Within ML-r2SCAN meta-GGA, Ga2AuY3 in R-3m is found to have an average elastic wave velocity v_m of 2.4 km s⁻¹.
Within ML-r2SCAN meta-GGA, Ca3P in Cmcm is found to have an average elastic wave velocity v_m of 3.5 km s⁻¹.
Sr2AuZn4Cu3 in P-4m2, tetragonal was studied in ML-r2SCAN meta-GGA, where its average elastic wave velocity v_m equals 1.8 km s⁻¹.
Within ML-r2SCAN meta-GGA, LaIn2Ag3 in Cmcm, orthorhombic is found to have an average elastic wave velocity v_m of 1.8 km s⁻¹.
Within ML-r2SCAN meta-GGA, Ni3AlS2 in C2/m is found to have an average elastic wave velocity v_m of 3.2 km s⁻¹.
La2CuZn3Si4 in P-4m2, tetragonal was studied in ML-r2SCAN meta-GGA, where its average elastic wave velocity v_m equals 3.3 km s⁻¹.
PrY2Ti2VGe5 in R3 was studied in ML-r2SCAN meta-GGA, where its average elastic wave velocity v_m equals 3.5 km s⁻¹.
DyCuSi2 in P-1, triclinic was studied in ML-r2SCAN meta-GGA, where its average elastic wave velocity v_m equals 3.3 km s⁻¹.
Ca2PtIr3In4 in Pmm2, orthorhombic was studied in ML-r2SCAN meta-GGA, where its average elastic wave velocity v_m equals 1.9 km s⁻¹.
Within ML-r2SCAN meta-GGA, Ca2Pd3AuSn4 in P-4m2, tetragonal is found to have an average elastic wave velocity v_m of 1.6 km s⁻¹.
Zr3Al8OsW4 in C2/m, monoclinic was studied in ML-r2SCAN meta-GGA, where its average elastic wave velocity v_m equals 3.4 km s⁻¹.
Within ML-r2SCAN meta-GGA, Ta2Nb5Rh2 in P-1, triclinic is found to have an average elastic wave velocity v_m of 2.8 km s⁻¹.
Within ML-r²SCAN+rVV10, Zr6Al4Si3W3N7 in R-3, rhombohedral is found to have an average elastic wave velocity v_m of 4.5 km s⁻¹.
Within ML-r2SCAN meta-GGA, YAgPb in P63mc, hexagonal is found to have an average elastic wave velocity v_m of 2.3 km s⁻¹.
L12 HoAl3 was studied in ML-r2SCAN meta-GGA, where its average elastic wave velocity v_m equals 4.1 km s⁻¹.
Within ML-r2SCAN meta-GGA, GdLu2H3O3 in R3m, rhombohedral is found to have an average elastic wave velocity v_m of 3.3 km s⁻¹.